Calculated results with some random noise added

ZnS, Cd on Zn moving with a neighbouring V_Zn with charge -2, zinc-blende by approximate r2SCAN => migration barrier (in all three dimensions) 0.96 eV
BAs (F-43m), migration of interstitial P, zinc-blende, charge -1 by approximate r2SCAN => energy barrier for diffusion (excluding formation) (in all three dimensions) 2.03 eV
TiO2 (P42/mnm), Si migration by the interstitial mechanism, rutile, charge +4 by approximate r2SCAN => energy barrier for diffusion (excluding formation) (along [0 0 1]) 0.04 eV
ZnO, Cd_Zn bound to a nearest-neighbour Zn vacancy, q = -2, wurtzite by approximate HSE06 => migration barrier (in all three dimensions) 1.5 eV
GaSb, Zn_Ga–V_Ga complex in the -4 charge state, zinc-blende by approximate r2SCAN (remark: The guest and the vacancy have formal charges of one sign, so they may repel, and be kept together only by the definition) => migration barrier (in all three dimensions) 1.87 eV
β-Ga2O3, Sc_Ga–V_Ga complex [-3] by approximate r2SCAN (remark: r2SCAN's barrier changed by -0.47 eV from the smaller supercell to the larger, so it may not be converged in the cell's size) => migration barrier (along [0 1 0]) 1.95 eV
Y2O3, Zn(Y) diffusing via V(Y) in the -4 charge state, bixbyite by approximate r2SCAN (remark: The guest and the vacancy have formal charges of one sign, so they may repel, and be kept together only by the definition) => hopping barrier for long-range diffusion (in all three dimensions) 2.38 eV
GeO2 (P42/mnm), B migration by the interstitial mechanism, rutile, charge +3 by approximate HSE06 => rate-limiting migration barrier (along [0 0 1]) 1.04 eV
SiC, Sb substituting Si and migrating via a Si vacancy [+1], 4H, unpaired electrons: 2 by approximate r2SCAN => diffusion barrier (within the (0 0 1) plane) 6.2 eV
GaAs, -4 state of substitutional Mg on the Ga sublattice diffusing with a Ga vacancy, zinc-blende by approximate r2SCAN (remark: The guest and the vacancy have formal charges of one sign, so they may repel, and be kept together only by the definition; In r2SCAN a form with the empty site further from the guest, or the host further rearranged, lies up to 0.2 eV below the lowest compact form; The r2SCAN search in 216 sites also met a path whose top is at only about 1.8 eV) => migration barrier (in all three dimensions) 1.98 eV
WS2, diffusing Si interstitials [+2], bulk 2H by approximate HSE06 (remark: r2SCAN's barrier changed by -0.11 eV from the smaller supercell to the larger, so it may not be converged in the cell's size) => energy barrier for diffusion (excluding formation) (within the (0 0 1) plane) 0.96 eV
cubic BN, Y_B-V_B pair with charge -3 by approximate r2SCAN => long-range migration barrier (in all three dimensions) 5.32 eV
Si, Mg in interstitial configuration in charge state +2, diamond-cubic by approximate r2SCAN => migration barrier (in all three dimensions) 0.98 eV
W (Im-3m), Pd on the W site paired with a W vacancy, bcc by approximate r2SCAN => migration barrier (in all three dimensions) 2.02 eV
HfSiO4 (I41/amd), vacancy-mediated S diffusion, zircon-type, on O's site, paired with a vacancy of O, charge 0 by approximate r2SCAN (remark: At the highest saddle the closed shell isn't the lowest electronic state) => energy barrier for diffusion (excluding formation) (in all three dimensions) 4.24 eV
CdTe (F-43m), migration of interstitial As, zinc-blende, charge +1 by approximate r2SCAN => diffusion barrier (in all three dimensions) 0.34 eV
zinc-blende ZnTe, interstitial Ta atoms, q = +2, unpaired electrons: 3 by approximate HSE06 (remark: The search reached its limit of time before it had tried every likely hop, so a lower path is likelier than usual; If the spin changes on the way, to 1 unpaired electrons, the barrier in r2SCAN could be as low as 1.74 eV) => migration barrier (in all three dimensions) 1.99 eV
HfO2, interstitially diffusing Ru, q = +2, polar orthorhombic by approximate r2SCAN => kinetic barrier to long-range diffusion (along [0 0 1]) 3.86 eV
α-Al2O3, vacancy-assisted F on O sites (with V_O) with charge +1 by approximate r2SCAN (remark: At the highest saddle the closed shell isn't the lowest electronic state) => long-range migration barrier (in all three dimensions) 4.55 eV
LiTaO3 (R3c), Mo atom at an interstitial site [+6], rhombohedral by approximate r2SCAN (remark: In r2SCAN the search met a form with two or more host atoms on other elements' sites, 2.7 eV under the path's top; The lowest form's or the saddle's largest moves, in the smaller cell and then in HSE06, add up to over 0.8 Å, so HSE06's value is less sure) => rate-limiting migration barrier (within the (0 0 1) plane) 4.07 eV
ZrO2, Ga_i in charge state +1, monoclinic by approximate HSE06 => hopping barrier for long-range diffusion (along [1 0 1]) 2.97 eV
bixbyite In2O3, interstitial Ag atom in charge state +1 by approximate HSE06 => energy barrier for diffusion (excluding formation) (in all three dimensions) 0.85 eV
YF3, K atom at an interstitial site, q = +1, orthorhombic by approximate HSE06 => diffusion barrier (along [0 1 0]) 1.04 eV
Sc2O3, Co_i [+1], bixbyite, unpaired electrons: 2 by approximate r2SCAN => migration barrier (in all three dimensions) 1.75 eV
SnO2 (P42/mnm), migration of interstitial Ru, rutile, charge +2 by approximate r2SCAN (remark: At the highest saddle the closed shell isn't the lowest electronic state; If the spin changes on the way, to 2 unpaired electrons, the barrier in r2SCAN could be as low as 1.88 eV) => migration barrier (in all three dimensions) 2.51 eV
Au (Fm-3m), vacancy-mediated Cu_Au (V_Au partner), fcc by approximate r2SCAN => migration barrier (in all three dimensions) 0.6 eV
zinc-blende GaP, mobile interstitial Cl, q = -1 by approximate r2SCAN => kinetic barrier to long-range diffusion (in all three dimensions) 0.46 eV
Si2N2O, Ag on interstitial sites carrying total charge +1, orthorhombic by approximate r2SCAN => activation energy for migration (along [0 0 1]) 0.78 eV
bcc Mo, In on the Mo site paired with a Mo vacancy by approximate r2SCAN => hopping barrier for long-range diffusion (in all three dimensions) 1.56 eV
bcc Ta, vacancy-mediated Ag_Ta (V_Ta partner) by approximate r2SCAN => migration energy (in all three dimensions) 1.17 eV
Nb (Im-3m), vacancy-mediated Ga diffusion, bcc, on Nb's site, paired with a vacancy of Nb by approximate r2SCAN => migration barrier (in all three dimensions) 0.72 eV
zinc-blende AlAs, Te_As–V_As pair carrying total charge 0 by approximate HSE06 => energy barrier for diffusion (excluding formation) (in all three dimensions) 2.93 eV